amorphous Ge36P13Si7Te44 by ML-r2SCAN+rVV10 (remark: a learned potential made the glass) → mass density ρm 5.01 g cm⁻³
NiSi₃P₄ in I-42m by ML-r2SCAN+rVV10 → mean linear CTE at 300 K 5.1 ppm/K
RhSnAgCu₃Sr₆ in Pm by ML-r²SCAN → ΔHf -0.24 eV per atom
NaLiLa3Y3S10 in Pnma, neutral S vacancy, S-rich by ML-r²SCAN → E_f 3.95 eV
C₁₄H₁₈Cl₂N₂O₂ in Cmc2₁ by ML-HSE06 → ε∞ 2.77
Bi₆SnAg in C2/m by ML-r²SCAN → estimated bandgap 0.00 eV
In0.1875Al0.8125As0.625P0.375/In0.5625Al0.4375As0.5625P0.4375 on GaAs(001) by ML-HSE06+SOC (remark: this method failed a lab check) → conduction-band offset (second layer minus the first layer) 0.10 eV
HgRb₂I₄ in P2₁/m by ML-r2SCAN+rVV10 → shear modulus G 4.38 GPa
P-3m1 MgBr₂ (0001) on an Im-3m W (110) substrate, coincidence cell 2 by ML-r2SCAN+rVV10 (remark: this method failed a lab check) → W_sep 0.35 J/m²
In₂Pr₉As₈ in R-3m, (01-18) surface by ML-r2SCAN+rVV10 → surface energy per unit area 0.90 J/m²
Fm-3m Cu (100) deposited on Fm-3m Li₂Te (111) by ML-r2SCAN+rVV10 with HSE06 band edges (remark: this method failed a lab check) → Schottky barrier height for electrons 0.97 eV
Ti₂Ca₂BaF₁₄ in I4/mmm by ML-r²SCAN → ε∞ 2.36